Estimates from a network trained on simulations (not simulated directly).

ML-r²SCAN run on orthorhombic MoMnB4 (#51), (102) surface plane finished: surface energy = 2.95 J/m2
ML-r²SCAN run on a-Fe0.77Si0.15P0.08 (remark: a learned potential made the glass) finished: density = 6.97 g/cm³
ML-r²SCAN+rVV10 run on triclinic TeAs2Br2O (#1) finished: shear modulus = 8.3 GPa
ML-r²SCAN run on Nb3Te on Ge(110) finished: interface energy = 0.54 J/m²
ML-r²SCAN run on Pd5AgSi (P4/mmm) finished: bulk modulus = 163 GPa
ML-r²SCAN+rVV10 run on melt-quenched amorphous Al0.57Zn0.43O1.28 (remark: a learned potential made the glass) finished: formation energy = -2.59 eV/atom
ML-r²SCAN run on YHfNb2C4 (R3m), (0001) surface finished: adsorption energy of F by r2SCAN = -3.09 eV
ML-r²SCAN with hybrid band edges run on Ta0.6Al0.4O1.8N0.2/single-layer MoS2 stack (remark: a learned potential made the glass; this method failed a lab check) finished: electron barrier = 1.31 eV
ML-r²SCAN+rVV10 with HSE06 band edges run on single-layer phosphorene in contact with Co(10-10) (remark: this method failed a lab check) finished: electron barrier = 0.61 eV
ML-r²SCAN+rVV10 run on tetragonal SrAg2Bi2 (#129), (111) surface plane finished: work function = 3.98 eV
ML-HSEsol run on Al17Zn7CdSn8As33 (P-1) finished: electronic permittivity = 10.0
ML-r²SCAN+U run on AgCaUF8 (I-4) (remark: without LO-TO splitting) finished: top optical phonon = 514 cm-1
ML-HSE run on tetragonal PdBa4S5 (#84) finished: predicted band gap = 1.80 eV
ML-HSE run on Zr2SnO6 (P-3m1), O vacancy (remark: further charges may be stable) finished: transition level above valence band (0/-1) = 3.94 eV
ML-r²SCAN run on rhombohedral Y23Ir20 (#166) finished: energy of formation = -0.88 eV/atom
ML-r²SCAN run on BaSr12Ca3Rh8 (P4/nmm) finished: plasma frequency = 2.18 eV
ML-r²SCAN+rVV10 run on cubic Ag3TaSe4 (#215) finished: bulk modulus = 22.6 GPa
an ML model of a dielectric-dependent hybrid + SOC run on Sr0.5Ca0.5TiO3/Na0.5Ag0.5TaO3 heterostructure (substrate: BaSn0.25Ti0.75O3(001)) (remark: this method failed a lab check) finished: electron barrier from the first layer into the second = 0.20 eV
ML-r²SCANh run on Sn5Ti7O24 (Pc) finished: electronic permittivity = 4.96
ML-HSE06 + SOC run on In0.875Ga0.125P/In0.5Al0.4375Ga0.0625As0.875Sb0.125 on InP(110) (remark: this method failed a lab check) finished: hole barrier from the first layer into the second = -0.40 eV
ML-r²SCAN+rVV10 run on amorphous Ge13Se30Te57 (remark: a learned potential made the glass) finished: density = 5.15 g/cm³
ML-r²SCAN run on a-Co0.71Ni0.14Nb0.11Fe0.04 (remark: a learned potential made the glass; the modulus is about 15% above a fully relaxed glass's) finished: Young's modulus = 157 GPa
ML-r²SCAN run on monoclinic Ba3CuNb2O9 (#12) (remark: without LO-TO splitting) finished: top optical phonon = 802 cm-1
ML-r²SCAN run on cubic TaMnTc2 (#225), (111) surface plane finished: work function = 4.11 eV
ML-r²SCAN+rVV10 run on orthorhombic Ni3Ir (#25), (010) surface plane finished: work function = 4.90 eV
ML-r²SCAN+rVV10 run on R3m MoS2(0001) on P-3m1 SrZn2As2(0001) (remark: this method failed a lab check) finished: work of separation = 0.42 J/m²
ML-r²SCAN+rVV10 run on orthorhombic Sr2CdSe3 (#63) finished: mean lattice thermal conductivity with one isotope of each element at 300 K by the Boltzmann equation in r2SCAN = 1.74 W/(m K)
ML-r²SCAN run on tetragonal Ba3Au2Zn (#123) finished: predicted band gap = 0.00 eV
ML-r²SCAN run on monoclinic Rb2Zn3(P2O7)2 (#4), (110) surface plane finished: surface energy = 0.50 J/m2
ML-r²SCAN+U run on VZnFe2SnOF9 (I-4) finished: mean electron mass = 13.4 m_e
ML-r²SCAN+rVV10 run on triclinic C19H12ClN (#2) finished: hole mass = 7.2 m_e
ML-r²SCAN run on orthorhombic Bi8Te2Se6SO3 (#36), (010) surface plane, from the bulk band edges finished: ionization energy = 5.40 eV